Machine-learning estimates, not calculations

formula & space group & system & functional & E$_{b}$ (Al$_\text{W}$′ + Hf$_\text{W}^{×}$ -> (Al$_\text{W}$–Hf$_\text{W}$)′, > 0 is attractive) [eV] \\
\hline
2H-WS$_{2}$ & P6$_{3}$/mmc & Al$_\text{W}$-Hf$_\text{W}$ complex & ML-predicted HSE & 0.25 \\